# Machine-learning estimates for known or invented materials

According to ML-r2SCAN, LaCeAsO$_2$ (Ccc2, no. 37) has a static ε$_r$ of 33.6.
At the ML-r2SCAN level, the (01-18) surface of ThFeH6 (R-3m) shows a γ$_{surf}$ of 0.87 J/m^2.